Properties predicted by machine learning for possibly hypothetical materials (not simulated directly):

With ML-DFT-r2SCAN, we obtain for Y and Pd on each other's sites in Mg2Y3PdS8 in I4mm (charge: 0) a formation energy of a close antisite pair of 0.9 eV.